Machine-learning estimates, not calculations

surrogate r²SCAN+rVV10 gives R-3m B13C2 (0001) on a Fm-3m LaS (100) substrate a separation work of 1.89 J/m2. surrogate r²SCAN+rVV10 gives P-3m1 AgScSe2(0001) on Pmn21 Cu2CdSiSe4(010) a separation work of 0.75 J/m2. surrogate r²SCAN+rVV10 gives Im-3m Nb (110) on an I4/mmm Bi2O2Te (101) substrate (remark: this method failed a lab check: work of separation) a separation work of 3.25 J/m2. surrogate r²SCAN+rVV10 predicts that I41md NbAs(101) on P63/mmc Ti2GaC(10-10) has a separation work of 1.78 J/m2. surrogate r²SCAN+rVV10 gives R-3m Ba3Nb2O8 (0001) on a 4H SiC (10-10) substrate a separation work of 1.29 J/m2. surrogate r²SCAN+rVV10 predicts that P6_3/mmc Co (10-11) on a Fm-3m HoTe (100) substrate has a separation work of 2.13 J/m2. surrogate r²SCAN+rVV10 gives F-43m CdS (110) on a F-43m ZnTe (100) substrate a separation work of 0.59 J/m2. surrogate r²SCAN+rVV10 gives P-3m1 La2O3 (0001) on a P3_221 SiO2 (10-11) substrate a separation work of 2.85 J/m2. surrogate r²SCAN+rVV10 predicts that a TiN (001) coating on Ti2N (111) (anti-rutile type) (remark: this method has passed no lab check, and failed one on pairs that react) has an ideal work of separation (W_sep) of 2.48 J/m2. surrogate r²SCAN+rVV10 predicts that P-6m2 MoP(10-11) on C2/m CuAl(10-1) has a separation work of 3.39 J/m2. surrogate r²SCAN+rVV10 predicts that Fd-3m LiGa (110) on a R32 Ni3Se2 (10-11) substrate has a separation work of 1.23 J/m2. surrogate r²SCAN+rVV10 gives Pm-3m NbRh3 (100) on a P6_3/m Nb3S4 (10-10) substrate a separation work of 2.29 J/m2. surrogate r²SCAN+rVV10 predicts that I4/m Ti5Te4 (110) on an I4_1/amd Sn (110) substrate has a separation work of 0.8 J/m2. surrogate r²SCAN+rVV10 gives Pbcn V2C (010) on a Pmmn CuTe (001) substrate a separation work of 1.69 J/m2. surrogate r²SCAN+rVV10 predicts that Pm-3m LaMg (100) on an I-42d MgSiAs2 (101) substrate (remark: this method failed a lab check: work of separation) has a separation work of 2.35 J/m2. surrogate r²SCAN+rVV10 predicts that P-6m2 MoC (10-10) on a Pm-3m VIr3 (111) substrate has a separation work of 5.34 J/m2. surrogate r²SCAN+rVV10 predicts that Cmcm ZrGe2 (010) on a Cc Cu2GeS3 (010) substrate (remark: this method failed a lab check: work of separation) has a separation work of 1.83 J/m2. surrogate r²SCAN+rVV10 predicts that R-3m Bi (01-12) on a Fm-3m MnS (100) substrate (remark: this method failed a lab check: work of separation) has a separation work of 0.45 J/m2. surrogate r²SCAN+rVV10 predicts that P6_3/mmc Ho (0001) on a R-3m KLaO2 (0001) substrate (remark: this method failed a lab check: work of separation) has a separation work of 0.6 J/m2. surrogate r²SCAN+rVV10 predicts that P2_1/m NbSe3 (001) on a Fm-3m NaF (100) substrate (remark: this method failed a lab check: work of separation) has a separation work of 0.26 J/m2. surrogate r²SCAN+rVV10 predicts that a TiN (001) coating on YSi (111) (CrB type) (remark: this method has passed no lab check, and failed one on pairs that react) has an ideal work of separation (W_sep) of 1.24 J/m2. surrogate r²SCAN+rVV10 predicts that Fm-3m Cu (110) on a P-62m CaAgAs (10-10) substrate (remark: this method failed a lab check: work of separation) has a separation work of 2.31 J/m2. surrogate r²SCAN+rVV10 predicts that Fd-3m YRh2 (111) on a P-3m1 ZrTe2 (0001) substrate has a separation work of 1.75 J/m2. surrogate r²SCAN+rVV10 predicts that C2/m BaBiO3 (10-1) on a P-43m Cu3TaTe4 (110) substrate has a separation work of 0.88 J/m2.